Estimated by a model fitted to DFT

1. zircon (ZrSiO$_4$), complex formed by a tin atom occupying a silicon lattice site and a nitrogen atom occupying an oxygen lattice site: ML-estimated DFT-HSE06 binding energy E$_b$ (energy cost of separating the pair) for N$_{\mathrm{O}}^{0}$ + Sn$_{\mathrm{Si}}^{0}$ -> (N$_{\mathrm{O}}$-Sn$_{\mathrm{Si}}$)$^{0}$ 0.28 eV
2. cubic Cu$_2$O (Pn$\bar{3}$m), complex formed by a sodium atom occupying a copper lattice site and a lanthanum atom occupying a copper lattice site: ML-estimated DFT-HSE06 binding energy E$_b$ (energy cost of separating the pair) for neutral defects 0.18 eV
3. zinc-blende GaAs (F$\bar{4}$3m), complex formed by a tellurium atom occupying an arsenic lattice site and a chlorine atom occupying an arsenic lattice site: ML-estimated DFT-HSE06 binding energy E$_b$ (energy cost of separating the pair) for Cl$_{\mathrm{As}}^{0}$ + Te$_{\mathrm{As}}^{+}$ -> (Cl$_{\mathrm{As}}$-Te$_{\mathrm{As}}$)$^{+}$ 0.3 eV
4. bixbyite In2O3 (Ia-3), Cd on In's site next to Ga on In's site: ML-estimated DFT-HSE06 binding energy E$_b$ (energy cost of separating the pair) for neutral defects 0.24 eV